Properties predicted by machine learning for materials that may not exist

compound & symmetry & theory & product of resistivity and electron mean free path along the most favourable axis [×10⁻¹⁶ Ω m²] \\
\hline
Cs-Hf-Bi compound CsHf$_{11}$Bi$_3$ & C2/m, no. 12 & ML-r2SCAN+rVV10 & 20.6 \\
K-Sr-Al-Pd compound K$_3$Sr$_8$Al$_4$Pd & P422, no. 89 & ML-r2SCAN+rVV10 & 46.2 \\
Sr10AlGe11 & I4/m & ML-r2SCAN & 41.5 \\
lanthanum rhodium arsenide LaRhAs$_2$ & Cmcm, no. 63 & ML-r2SCAN & 14.7 \\
Sc$_4$Se$_3$Sn & Cmmm, no. 65 & ML-r2SCAN & 16.7 \\
Sc-Mg-Hf compound Sc$_8$MgHf$_2$ & C2/m, no. 12 & ML-r2SCAN & 24.6 \\
indium titanium boride InTi$_5$B$_8$ & C2/m, no. 12 & ML-r2SCAN & 16.2 \\
Pt2IrTe6 & C2/m & ML-r2SCAN+rVV10 & 28.3 \\
strontium yttrium telluride Sr$_3$YTe$_4$ & Cmmm, no. 65 & ML-r2SCAN+rVV10 & 32.4 \\
calcium nickel palladium germanide Ca$_2$Ni$_3$PdGe$_4$ & P$\bar{4}$m2, no. 115 & ML-r2SCAN & 9.5 \\
strontium ruthenium phosphide Sr$_3$Ru$_2$P$_3$ & Cmcm, no. 63 & ML-r2SCAN & 18.9 \\
Zr4SnSiGe2 & P-6m2 & ML-r2SCAN & 25.6 \\
Ga-Mg-Zn compound Ga$_3$MgZn$_4$ & I4/mmm, no. 139 & ML-r2SCAN & 7.5 \\
MgAl3Sc & P21/m & ML-r2SCAN & 14.2 \\
calcium magnesium iron silicide CaMg$_2$Fe$_3$Si$_3$ & R$\bar{3}$m, no. 166 & ML-r2SCAN & 19.0 \\
Ta2NiGe & Amm2 & ML-r2SCAN & 9.0 \\
Ba-Fe-Al compound BaFe$_5$Al$_7$ & Imm2, no. 44 & ML-r2SCAN & 14.8 \\
RhRuPt2 & P4/mmm & ML-r2SCAN & 4.83 \\
Ba$_8$HgBi$_3$Pd$_{24}$Au$_4$ & Cm, no. 8 & ML-r2SCAN & 29.1 \\
SrGa$_{16}$SbAs$_{17}$ & P4$_2$/mmc, no. 131 & ML-r2SCAN & 59.2 \\
Ge$_2$PtAl$_7$ & P$\bar{3}$1c, no. 163 & ML-r2SCAN & 19.2 \\
Ca-In-Ga compound Ca$_5$In$_5$Ga$_2$ & C2/m, no. 12 & ML-r2SCAN & 17.3 \\
LaY2ZnNiS5 & P-4m2 & ML-r2SCAN & 38.8 \\
Ba6SrMg2GaIr2 & P4/nmm & ML-r2SCAN & 34.6 \\
Ir-Ga-Zn compound Ir$_2$GaZn & I4/mmm, no. 139 & ML-r2SCAN & 9.4 \\
Ga-Fe-Ni-Mo compound GaFe$_2$Ni$_8$Mo & P4$_2$nm, no. 102 & ML-r2SCAN & 13.0 \\
Mg-In-Ga compound Mg$_2$In$_2$Ga$_3$ & C2/m, no. 12 & ML-r2SCAN & 9.1 \\
vanadium molybdenum phosphide VMo$_3$P$_2$ & Immm, no. 71 & ML-r2SCAN & 9.8 \\
Ca2Y6SbSe7 & P63/mmc & ML-r2SCAN & 28.8 \\
Ca$_5$Al$_2$Ga$_9$Au$_2$F$_2$ & P$\bar{3}$m1, no. 164 & ML-r2SCAN & 22.8 \\
Mg-Zr-Ni compound Mg$_2$Zr$_2$Ni$_3$ & R$\bar{3}$m, no. 166 & ML-r2SCAN & 18.6 \\
In$_6$TeSe$_2$S$_3$ & C2/m, no. 12 & ML-r2SCAN & 22.2 \\